NaInSe2(10-14) [R-3m] deposited on AlInP2(112) [P-4m2] [zincblende (110)] / ML-r2SCAN+rVV10 with HSE06 band edges / valence offset (film less substrate): -0.8 eV
bismuth oxybromide monolayer contacted by ruthenium(10-10) / ML-r2SCAN+rVV10 with HSE06 band edges (remark: this method failed a lab check) / electron barrier: -0.5 eV